Q: What does ML-r²SCAN+D3 give for Ga0.54As0.46 glass (remark: a learned potential made the glass)?
A: The estimated E_gap (excl. tail states) is 1.66 eV.

Task: estimate the ML-DFT-HSE06 result for amorphous Si62La38 oxide (remark: a learned potential made the glass).
Answer: estimated band gap (tail states included) 5.80 eV

Q: What does ML-r²SCAN+D3 give for amorphous As29Ge22S38Te11 (remark: a learned potential made the glass)?
A: The estimated E_gap (excl. tail states) is 1.55 eV.

Q: What does ML-DFT-r2SCAN give for Al0.46Si0.36La0.18O1.68 glass (remark: a learned potential made the glass)?
A: The estimated band gap (tail states included) is 4.29 eV.

Q: What does ML-DFT-HSE06 give for Ga0.07Ge0.5As0.43 glass (remark: a learned potential made the glass)?
A: The estimated E_gap (excl. tail states) is 1.64 eV.

Task: estimate the ML-DFT-HSE06 result for Si0.2Sb0.25Te0.55 glass (remark: a learned potential made the glass).
Answer: estimated E_gap (excl. tail states) 1.52 eV

Task: estimate the ML-DFT-HSE06 result for Al0.6Si0.3Sc0.1O1.65 glass (remark: a learned potential made the glass).
Answer: estimated band gap (tail states included) 5.56 eV

Q: What does ML-DFT-r2SCAN give for Ti0.61Ga0.39O1.805 glass (remark: a learned potential made the glass)?
A: The estimated band gap (tail states included) is 2.97 eV.

Q: What does ML-DFT-HSE06 give for As0.42Se0.17S0.41 glass (remark: a learned potential made the glass)?
A: The estimated E_gap (excl. tail states) is 2.47 eV.

Task: estimate the ML-DFT-HSE06 result for amorphous Ge91Sr9 oxide (remark: a learned potential made the glass).
Answer: estimated band gap (tail states included) 4.54 eV

Task: estimate the ML-DFT-HSE06 result for Ge0.07Se0.83S0.1 glass (remark: a learned potential made the glass).
Answer: estimated E_gap (excl. tail states) 2.32 eV

Task: estimate the ML-DFT-r2SCAN result for gallium oxynitride glass (N/(N+O) = 0.27) (remark: a learned potential made the glass).
Answer: estimated band gap (tail states included) 2.40 eV

Q: What does ML-DFT-HSE06 give for amorphous As98Y2 oxide (remark: a learned potential made the glass)?
A: The estimated band gap (tail states included) is 4.33 eV.

Q: What does ML-r²SCAN+D3 give for Ge0.19Se0.18S0.63 glass (remark: a learned potential made the glass)?
A: The estimated E_gap (excl. tail states) is 2.27 eV.

Task: estimate the ML-DFT-r2SCAN result for amorphous Sb83Y17 oxide (remark: a learned potential made the glass).
Answer: estimated band gap (tail states included) 2.61 eV

Q: What does ML-DFT-HSE06 give for germanium strontium aluminum oxynitride glass (Sr/(Ge+Sr+Al) = 0.15, Al/(Ge+Sr+Al) = 0.06, N/(N+O) = 0.34) (remark: a learned potential made the glass)?
A: The estimated band gap (tail states included) is 3.57 eV.

Q: What does ML-DFT-HSE06 give for Ga0.27Si0.07As0.25Se0.31S0.1 glass (remark: a learned potential made the glass)?
A: The estimated E_gap (excl. tail states) is 2.30 eV.

Task: estimate the ML-DFT-HSE06 result for silicon magnesium oxynitride glass (Mg/(Si+Mg) = 0.1, N/(N+O) = 0.37) (remark: a learned potential made the glass).
Answer: estimated band gap (tail states included) 4.52 eV

Q: What does ML-DFT-r2SCAN give for silicon aluminum oxynitride glass (Al/(Si+Al) = 0.43, N/(N+O) = 0.08) (remark: a learned potential made the glass)?
A: The estimated band gap (tail states included) is 3.99 eV.

Q: What does ML-DFT-HSE06 give for Ga0.29Ge0.32Se0.39 glass (remark: a learned potential made the glass)?
A: The estimated E_gap (excl. tail states) is 1.96 eV.

Q: What does ML-DFT-r2SCAN give for silicon scandium oxynitride glass (Sc/(Si+Sc) = 0.25, N/(N+O) = 0.06) (remark: a learned potential made the glass)?
A: The estimated band gap (tail states included) is 3.79 eV.

Q: What does ML-DFT-HSE06 give for Ir0.33Ge0.18S0.49 glass (remark: a learned potential made the glass)?
A: The estimated E_gap (excl. tail states) is 2.65 eV.

Task: estimate the ML-DFT-HSE06 result for amorphous Sb76Ta24 oxide (remark: a learned potential made the glass).
Answer: estimated band gap (tail states included) 3.71 eV

Q: What does ML-DFT-r2SCAN give for Si0.44Al0.31Sc0.25O1.72 glass (remark: a learned potential made the glass)?
A: The estimated band gap (tail states included) is 4.28 eV.